Estimated by a model fitted to DFT

- Zn2SnO4 (101) (Imma) [spinel (111)] deposited on CaO2H2 (0001) (P-3m1): ML-estimated r2SCAN+rVV10 W_sep 1 J m-2
- ThNi2 (0001) (P6/mmm) deposited on Mo3Ge (100) (Pm-3n): ML-estimated r2SCAN+rVV10 W_sep 4.9 J m-2
- ZrN (100) (Fm-3m) deposited on K2SnCl6 (100) (Fm-3m): ML-estimated r2SCAN+rVV10 (remark: this method failed a lab check: work of separation) W_sep 0.44 J m-2
- La (001)/rock salt-type LiF (001): ML-estimated r2SCAN+rVV10 (remark: this method failed a lab check: a work of adhesion's change between two substrates) W_sep 0.28 J m-2
- Pm-3m YPt3(110) on P-421c Pd4S(100): ML-estimated r2SCAN+rVV10 W_sep 3.5 J m-2
- Na(110) on BaO-ended BaSnO3(001) (cubic perovskite structure): ML-estimated r2SCAN+rVV10 (remark: this method failed a lab check: a work of adhesion's change between two substrates) W_sep 0.53 J m-2
- MgSiAs2 (001) (I-42d) deposited on Cu2ZnSiTe4 (001) (I-42m): ML-estimated r2SCAN+rVV10 W_sep 0.82 J m-2
- Rh (111) (Fm-3m) deposited on VTc (111) (Pm-3m): ML-estimated r2SCAN+rVV10 W_sep 5.38 J m-2
- YSi2 (001) (I41/amd) deposited on Al2O3 (100) (C2/m): ML-estimated r2SCAN+rVV10 (remark: this method failed a lab check: work of separation) W_sep 0.45 J m-2
- LaCu2 (10-11) (P6/mmm) deposited on Cu2ZnSnS4 (100) (I-4): ML-estimated r2SCAN+rVV10 (remark: this method failed a lab check: work of separation) W_sep 1.82 J m-2
- ZrN (100) (Fm-3m) deposited on Mo2N (001) (I41/amd): ML-estimated r2SCAN+rVV10 W_sep 2.33 J m-2
- Y2BiO2 (103) (I4/mmm) deposited on Ti5Te4 (110) (I4/m): ML-estimated r2SCAN+rVV10 W_sep 0.77 J m-2